# A fitted model's guesses for materials that may not exist (not simulated directly)

1. AgOPoY [P4/nmm, No. 129], (101)-oriented surface, from the bulk band edges: ML-HSE06 hybrid DFT VBM depth below vacuum 4.3 eV
2. TlNbO4 [P2/c], (111) surface, from the bulk band edges: ML-HSE06 hybrid DFT VBM depth below vacuum 8.1 eV
3. AsHfO7V [C2/c, No. 15], (11-1)-oriented surface, from the bulk band edges: ML-HSE06 hybrid DFT VBM depth below vacuum 9.5 eV
4. CsOTl [C2/m, No. 12], (100)-oriented surface, from the bulk band edges: ML-r2SCAN meta-GGA VBM depth below vacuum 3.4 eV
5. nitrate of soda (NaNO3) [R-3c, No. 167], (10-11)-oriented surface, from the bulk band edges: ML-r2SCAN meta-GGA VBM depth below vacuum 6.7 eV
6. K2Mg3P4Si [C222, No. 21], (111)-oriented surface, from the bulk band edges: ML-r2SCAN+rVV10 VBM depth below vacuum 3.9 eV
7. AgRb2S4Ta [Fddd, No. 70], (001)-oriented surface, from the bulk band edges: ML-HSE06 hybrid DFT VBM depth below vacuum 5.4 eV
8. O3SbTl [Pnma, No. 62], (100)-oriented surface, from the bulk band edges: ML-HSE06 hybrid DFT VBM depth below vacuum 6.3 eV
9. Lu7O17SrTa2 [P212121, No. 19], (201)-oriented surface, from the bulk band edges: ML-r2SCAN meta-GGA VBM depth below vacuum 5.8 eV
10. indium sulphide (In2S3) [R-3c, No. 167], (0001)-oriented surface, from the bulk band edges: ML-r2SCAN meta-GGA VBM depth below vacuum 7.0 eV
11. cesium hydroselenide (CsSeH) [Ima2, No. 46], (010)-oriented surface, from the bulk band edges: ML-HSE06 hybrid DFT VBM depth below vacuum 4.7 eV
12. PMnSi2O6 [C2/c], (11-1) surface, from the bulk band edges: ML-HSE06 hybrid DFT VBM depth below vacuum 7.9 eV
13. AgInOS [Cmcm, No. 63], (001)-oriented surface, from the bulk band edges: ML-r2SCAN meta-GGA VBM depth below vacuum 5.5 eV
14. Ag2Pt3S4 [P21/c, No. 14], (010)-oriented surface, from the bulk band edges: ML-HSE06 hybrid DFT VBM depth below vacuum 6.0 eV
15. Mg8S3Se8Zn3 [Cc, No. 9], (110)-oriented surface, from the bulk band edges: ML-HSE06 hybrid DFT VBM depth below vacuum 6.8 eV
16. strontium magnesium tetrafluoride (SrMgF4) [I41/a, No. 88], (101)-oriented surface, from the bulk band edges: ML-r2SCAN meta-GGA VBM depth below vacuum 8.3 eV